Machine-learning estimates for known or invented materials.

[ML-DFT (r2SCAN)] AlGa3Ge4Li4 in I-42m, tetragonal: formation enthalpy = -0.30 eV/atom
[ML-DFT (r2SCAN)] SrAg3Ga3 in P21/m: formation enthalpy = -0.23 eV/atom